ErCoIn5 (No. 123) by ML-DFT (r2SCAN) => F_vib(1000 K) -487 meV per atom
Na3CoO3 (No. 14) by ML-r2SCAN+U => F_vib(1000 K) -268 meV per atom
KZnCr4Se8 (No. 11) by ML-DFT (r2SCAN) => F_vib(1000 K) -408 meV per atom
SrCa2As2 (No. 164) by ML-r2SCAN+rVV10 => F_vib(1000 K) -433 meV per atom